## LaLu0.5Al0.5O3/SrHfO3 heterostructure, coherently strained to (001)-oriented PbHfO3
an ML model of a dielectric-dependent hybrid + SOC results
remark: this method failed a lab check
valence band offset Ev(LaAl0.5Lu0.5O3) − Ev(SrHfO3): 0.7 eV

## P6/mmm LaGa2(0001) on P63/mmc SrAgP(0001)
ML-r2SCAN+rVV10 with HSE06 band edges results
remark: this method failed a lab check
barrier height ΦBn: 0.8 eV

## ZrCu2Zn intermetallic [P6_3/mmc, #194], (10-13) facet
ML-RPBE results
RPBE-calculated carbon adsorption energy ΔE_C*: 1.5 eV

## C8H7CoNO5 [P-1, #2]
ML-DFT (r2SCAN) results
remark: without LO-TO splitting
ω_max(Γ): 3414 cm⁻¹

## AgZn2AlS4 [I-42m], Mg on Al's site, in the growth that favours it most
ML-r2SCAN with HSE06 band edges results
remark: further charges may be stable
defect formation enthalpy with the Fermi energy at midgap: 0.2 eV

## La4Pm4Zn2Ga14Ni7Ir [Amm2]
ML-DFT (r2SCAN) results
Drude plasma frequency: 2.7 eV

## MgCu2 intermetallic [P6_3/mmc, #194], copper–magnesium anti-site defect pair, charge: 0
ML-DFT (r2SCAN) results
formation energy of a close antisite pair: 1.1 eV

## gadolinium neptunium oxide (Gd3Np5O12) [Cc, #9]
ML-DFT (r2SCAN) results
remark: without LO-TO splitting
ω_max(Γ): 552 cm⁻¹

## zinc silicon diarsenide (ZnSiAs2) [I-42d, #122], V_{As} center
ML-hybrid DFT (HSE06) results
remark: further charges may be stable
(+/0) defect level above the top of the valence band: 0.5 eV

## trigonal SnS2(0001)/trigonal BaMg2P2(0001) junction, fit 2
ML-r2SCAN+rVV10 results
remark: this method failed a lab check
interface separation energy: 0.5 J m⁻²

## platinum diphosphide (PtP2) [Pa-3, #205], Ge_{P} center, at the chemical potential limit most favorable to the defect
ML-r2SCAN with HSE06 band edges results
remark: further charges may be stable
defect formation enthalpy with the Fermi energy at midgap: 0.1 eV

## hexagonal Pt2B(10-10)/cubic Ge(111) junction, fit 2
ML-r2SCAN+rVV10 results
remark: this method failed a lab check
interface separation energy: 2.5 J m⁻²

## β-Ga1.5In0.5O3/β-ScGaO3 heterostructure, coherently strained to (−201)-oriented β-Ga2O3
an ML model of a dielectric-dependent hybrid + SOC results
remark: this method failed a lab check
conduction band offset Ec(β-ScGaO3) − Ec(β-In0.5Ga1.5O3): 1.2 eV

## Ca12ScGa3Sb6 [P-62m]
ML-r2SCAN+rVV10 results
bulk elastic modulus: 42 GPa

## Co2AlGe2 [P-3m1]
ML-DFT (r2SCAN) results
bulk elastic modulus: 160 GPa

## orthorhombic Rb2PtS2(001) covered by chalcopyrite MgGeP2(001)
ML-r2SCAN+rVV10 with HSE06 band edges results
valence band offset Ev(MgGeP2) − Ev(Rb2PtS2): -0.8 eV

## melt-quenched amorphous La-doped SiO2 (8 cation % La)
ML-DFT (r2SCAN) results
remark: a learned potential made the glass
static dielectric constant: 4.9

## In0.25Ga0.75As/AlAs on InP(001)
ML-HSE06 + SOC results
remark: this method failed a lab check
conduction band offset Ec(AlAs) − Ec(In0.25Ga0.75As): 0.5 eV

## Sc3BeC2H2F [P6_3mc, #186]
ML-hybrid DFT (HSE06) results
estimated VBM–CBM gap: 0.8 eV

## hexagonal HfB2(10-11)/orthorhombic PtGe(001) junction
ML-r2SCAN+rVV10 results
remark: this method failed a lab check
interface separation energy: 2.6 J m⁻²

## amorphous SiO2/HfO2 with an oxide layer of 50% Ac and 50% Sm
ML-DFT (r2SCAN) results
remark: a learned potential made the glass; this method failed a lab check; the HfO2 is largely crystalline
threshold-voltage change (ΔVTH): -0.56 V

## Fm-3m Al(111) on P4mm PbTiO3(100)
ML-r2SCAN+rVV10 with HSE06 band edges results
remark: this method failed a lab check
barrier height ΦBn: 0.3 eV

## Bi [R-3m], dilute Nb solute
ML-r2SCAN+rVV10 results
solution energy relative to the elemental solute: 2.6 eV

## Immm Li2PdO2(011) on Imma Zn2SnO4(011) [spinel (111)], fit 2
ML-r2SCAN+rVV10 with HSE06 band edges results
valence band offset Ev(Li2PdO2) − Ev(Zn2SnO4): 1.1 eV

## melt-quenched amorphous La26.9Si7.5Zn5.1O60.5
ML-r2SCAN with HSE06's shift results
remark: a learned potential made the glass; this method failed a lab check
estimated optical band gap (Tauc): 5.1 eV

## Pd3Sn on top of Si(100)
ML-r2SCAN with HSE06 band edges results
remark: this method failed a lab check
barrier height ΦBn: 0.6 eV

## Y3Pt5Al19 [Cmcm]
ML-r2SCAN, from the Fermi surface results
average Drude plasma frequency: 2.8 eV

## Nb3Y–amorphous Al2O3 interface, with 2 interfacial O atoms per nm²
ML-DFT (r2SCAN) results
remark: a learned potential made the glass; this method failed a lab check
effective work function (EWF): 3.5 eV

## silver cadmium aluminum sulfide (AgCd2AlS4) [I-42m, #121], (102) facet
ML-r2SCAN+rVV10 results
VBM depth below vacuum: 6.1 eV

## zirconium platinum oxide (Zr3PtO) [Pm-3m, #221], (211) facet
ML-DFT (r2SCAN) results
specific surface energy: 1.7 J m⁻²

## GdIrZn5 intermetallic [P4/mmm, #123]
ML-DFT (r2SCAN) results
bulk elastic modulus: 97 GPa

## Ba3(PO4)2 [P21/c], (100) surface
ML-DFT (r2SCAN) results
VBM depth below vacuum: 5.3 eV